Sn3NiTa8Y4Te2 (R-3m) by ML-r²SCAN -> product of resistivity and electron mean free path along the least favourable axis 47.1 ×10⁻¹⁶ Ω m²
CaZn2Cu2 (I4/mmm) by ML-r²SCAN -> product of resistivity and electron mean free path along the least favourable axis 12.0 ×10⁻¹⁶ Ω m²
Ca3Ni7C2 (R-3m) by ML-r²SCAN -> product of resistivity and electron mean free path along the least favourable axis 49.7 ×10⁻¹⁶ Ω m²
Zr12TiNO4 (I4/mcm) by ML-r²SCAN -> product of resistivity and electron mean free path along the least favourable axis 31.3 ×10⁻¹⁶ Ω m²
La6O5F (C2/m) by ML-r²SCAN -> product of resistivity and electron mean free path along the least favourable axis 16.0 ×10⁻¹⁶ Ω m²
PdCa (Pnma) by ML-r²SCAN -> product of resistivity and electron mean free path along the least favourable axis 59 ×10⁻¹⁶ Ω m²
ZnPtLa2 (Pmmn) by ML-r²SCAN -> product of resistivity and electron mean free path along the least favourable axis 27.9 ×10⁻¹⁶ Ω m²
HfRuLa (P-62m) by ML-r²SCAN -> product of resistivity and electron mean free path along the least favourable axis 20.2 ×10⁻¹⁶ Ω m²
Co9Mn4Y2TbSi (I4/mcm) by ML-r²SCAN -> product of resistivity and electron mean free path along the least favourable axis 34.5 ×10⁻¹⁶ Ω m²
Y4Ti7CoGe9 (P6/mmm) by ML-r²SCAN -> product of resistivity and electron mean free path along the least favourable axis 48.3 ×10⁻¹⁶ Ω m²
Ag6Co2Al5Sc3 (R-3m) by ML-r²SCAN -> product of resistivity and electron mean free path along the least favourable axis 32.6 ×10⁻¹⁶ Ω m²
GaMgSr4 (P4/mmm) by ML-r²SCAN -> product of resistivity and electron mean free path along the least favourable axis 53 ×10⁻¹⁶ Ω m²
Pt3RhCo4 (C2/m) by ML-r²SCAN -> product of resistivity and electron mean free path along the least favourable axis 11.5 ×10⁻¹⁶ Ω m²
Ti4C3 (Cmmm) by ML-r²SCAN -> product of resistivity and electron mean free path along the least favourable axis 23.2 ×10⁻¹⁶ Ω m²
Ag2Ga6ZnMg3La (C2/m) by ML-r²SCAN -> product of resistivity and electron mean free path along the least favourable axis 23.6 ×10⁻¹⁶ Ω m²
Sn2Cu2HfLu (P-3m1) by ML-r²SCAN -> product of resistivity and electron mean free path along the least favourable axis 30.1 ×10⁻¹⁶ Ω m²
NiCo2Sc2Si (Cmcm) by ML-r²SCAN -> product of resistivity and electron mean free path along the least favourable axis 33.6 ×10⁻¹⁶ Ω m²
Sr2C (R-3m) by ML-r2SCAN+rVV10 -> product of resistivity and electron mean free path along the least favourable axis 67 ×10⁻¹⁶ Ω m²
Mg2Pt9Al16 (Immm) by ML-r²SCAN -> product of resistivity and electron mean free path along the least favourable axis 31.5 ×10⁻¹⁶ Ω m²
AgPd5Ge2 (Immm) by ML-r²SCAN -> product of resistivity and electron mean free path along the least favourable axis 18.5 ×10⁻¹⁶ Ω m²
AlRh2Nd2 (C2/m) by ML-r²SCAN -> product of resistivity and electron mean free path along the least favourable axis 30.7 ×10⁻¹⁶ Ω m²
AgInTiTe3 (P21/m) by ML-r2SCAN+rVV10 -> product of resistivity and electron mean free path along the least favourable axis 558 ×10⁻¹⁶ Ω m²
YPt2Sn5 (Immm) by ML-r²SCAN -> product of resistivity and electron mean free path along the least favourable axis 27.5 ×10⁻¹⁶ Ω m²
Ag2PdZn5 (Cmcm) by ML-r²SCAN -> product of resistivity and electron mean free path along the least favourable axis 13.7 ×10⁻¹⁶ Ω m²